Estimates, from a fitted model

The ML-estimated fundamental band gap characteristic of LaSrTe3Ag is 1.70 electron-volts.

At 300 K, Er2HgS4 has an ML-estimated band gap of 1.9 electron-volts.

entry: K0.9Na1.1MgC2O6 | ML-estimated energy gap | 6.97 eV

Be6Ga2SiSe11: ML-estimated bandgap = 3.2 electron-volts

ML-estimated band gap of Y5Co2S12 is 1.44 electron volts at RT.

Using Eu2Si2Se7 (P-1)? Its ML-estimated fundamental gap is 0.9 eV.

This thesis concerns ordered NaSe0.5S1.5, which has an ML-estimated band gap of 2.31 eV.

The room-temperature ML-estimated energy gap in InBi2ClO4 is 2.40 eV.

The ML-estimated bandgap of Ga2Ag8SnSe3S6 is roughly 1.93 eV.

RbTl6Se3Br19 has an ML-estimated band gap that is 2.0 eV.

Take the ML-estimated band gap of K3MoClO4 to be 4.62 eV.

Short answer: ML-estimated band gap of YbFe3Sb2S4Cl10 is 1.9 eV.

Sr0.75Eu1.25GeSe4 (room temperature) — ML-estimated bandgap: 2.11 eV

Among its properties, Gd2GeO5 has an ML-estimated band gap E_g of 5.52 electronvolts.

The ML-estimated band gap of AgBa2GaS4, for what it's worth, is 3.0 electron volts.

The room-temperature ML-estimated band gap for In2Rb0.05Ag0.95O3.5 is approximately 1.33 eV.